Surrogate-model predictions

P3121 B2O3(01-11) on P63/mmc SrAgP(10-14) | estimated r2SCAN+rVV10 | ideal work of separation (W_sep) 0.7 J/m²
TeO2(110)/Ag2BaS2(0001) interface | estimated r2SCAN+rVV10 | ideal work of separation (W_sep) 0.6 J/m²
HfH2(101)/Hf(10-10) interface | estimated r2SCAN+rVV10 | ideal work of separation (W_sep) 2.9 J/m²
P6/mmm NbB2(0001) on I4/mcm Cr5B3(101) | estimated r2SCAN+rVV10 | ideal work of separation (W_sep) 5.8 J/m²